Estimates only: a machine-learned model predicted what each named method would give, and no value below is a calculation or measurement. Some random noise has been added.

The binding energy E<sub>b</sub> for neutral pair from neutral constituents (energy cost of separating the pair) for the Cl-Ti pair (Cl<sub>O</sub>–Ti<sub>i</sub>) in hexagonal La<sub>2</sub>O<sub>3</sub> (P-3m1), according to ML-estimated HSE06 hybrid DFT, is about -0.04 eV.
Within ML-estimated r2SCAN+rVV10, the separation energy per unit area (after relaxation, impurity kept on the side that minimizes the energy) for Cr(110)/VC(110) with nitrogen at 0.58 monolayer coverage between film and substrate (remark: this method has passed no lab check, and failed one on pairs that react) comes to 3.0 J/m².
The predicted separation energy per unit area (after relaxation, impurity kept on the side that minimizes the energy) for an interface holding a sheet density of 9.4e14 fluorine atoms per cm² between Sn(100) and Pd₂Si(112̄1) (remark: this method has passed no lab check, and failed one on pairs that react), using ML-estimated r2SCAN+rVV10, is about 1.12 J/m².
Evaluating the work of separation for Rh(111) on MgO(110) with 4.0e14 atoms/cm² of oxygen between them (remark: not checked against measurements) with ML-estimated r2SCAN meta-GGA gives 1.63 J/m².
This section concerns the complex formed when one molybdenum atom in an interstitial position joins a vacancy whose nearest neighbours include three Zn in diamond cubic elemental silicon, whose interstitial trapping energy (energy before capture minus energy after, neutral charge states throughout) in ML-estimated HSE06 hybrid DFT is about 2.3 eV.
Checked the ML-estimated HSE06 hybrid DFT pair binding energy (neutral pair from neutral constituents, positive = bound) for B on Si's site next to La on Ge's site in zinc-blende SiGe (F-43m, an ordered alloy) and got 0.3 eV.
Question: For Cu(111) bonded to Nb-terminated NbB₂(0001) with oxygen at an areal density of 13.4 nm^-2 in between (remark: this method has passed no lab check, and failed one on pairs that react), what is the film-substrate work of separation (including relaxation, with the impurity remaining on the surface where it is more stable) in ML-estimated r2SCAN+rVV10? Answer: 1.2 J/m².
According to ML-estimated r2SCAN meta-GGA, the relaxed separation work for a film of Rh(111) on WO₃(010) with an amount of fluorine equivalent to 2/3 ML at the interface (remark: not checked against measurements) equals 0.2 J/m².
When a hafnium–titanium defect pair (Hf_Ga–Tiᵢ) in GaP is treated with ML-estimated HSE06 hybrid DFT, the E_bind for neutral pair from neutral constituents (positive = bound) is 0.8 eV.
Property: E_b (neutral pair from neutral constituents, energy cost of separating the pair); system: boron in an interstitial position next to molybdenum in an interstitial position in silicon (Si); ML-estimated HSE06 hybrid DFT value: 1.5 eV.
This section concerns substitutional sulfur at the buried interface of Nb-covered Ge(001) (remark: an idealized interface), whose minimum segregation energy (interface minus semiconductor interior, at the most favourable site) in ML-estimated r2SCAN meta-GGA is -3.2 eV.
For the association energy (neutral pair from neutral constituents, > 0 is attractive) of Mn on Si's site next to interstitial Ag in diamond cubic Si (Fd-3m), ML-estimated HSE06 hybrid DFT yields 2.12 eV.
Using ML-estimated r2SCAN meta-GGA, we find that the segregation energy (dopant energy at the best interface site minus that inside the semiconductor) for sulfur at an interstitial site at the junction of amorphous SiₓGe₁₋ₓO₂ (x = 0.9) and Si(001) (remark: an idealized interface; a learned potential made the glass) is -1.5 eV.
